# Machine-learning estimates for possibly hypothetical materials (not first-principles results)

With ML-r2SCAN+rVV10, we obtain for amorphous 27.7In<sub>2</sub>O<sub>3</sub>·18.2Y<sub>2</sub>O<sub>3</sub>·29.2SnO<sub>2</sub>·24.8HfO<sub>2</sub> (remark: a learned potential made the glass) a formation energy of -2.6 eV/atom.

Calculations on amorphous Hf64Cu26Mg10 oxide with ML-r2SCAN+rVV10 (remark: a learned potential made the glass) yield a formation energy of -3.2 eV/atom.

Calculations on amorphous In57Si37Mg6 oxide with ML-r2SCAN+rVV10 (remark: a learned potential made the glass) yield a formation energy of -2.3 eV/atom.

Calculations on amorphous 78.5SiO<sub>2</sub>·7.5Al<sub>2</sub>O<sub>3</sub>·14ZrO<sub>2</sub> with ML-r2SCAN+rVV10 (remark: a learned potential made the glass) yield a formation energy of -3.1 eV/atom.

With ML-r2SCAN+rVV10, we obtain for Sn<sub>39</sub>Ga<sub>22</sub>Sb<sub>39</sub> amorphous alloy (remark: a learned potential made the glass) a formation energy of 0.1 eV/atom.

With ML-r2SCAN+rVV10, we obtain for a-Ni<sub>26</sub>As<sub>6</sub>Te<sub>68</sub> (remark: a learned potential made the glass) a formation energy of 0.0 eV/atom.

With ML-r2SCAN+rVV10, we obtain for a-Ga<sub>20</sub>Ge<sub>45</sub>Se<sub>35</sub> (remark: a learned potential made the glass) a formation energy of -0.2 eV/atom.

With ML-r2SCAN+rVV10, we obtain for amorphous Nb55Ti26Si19 oxide (remark: a learned potential made the glass) a formation energy of -3.0 eV/atom.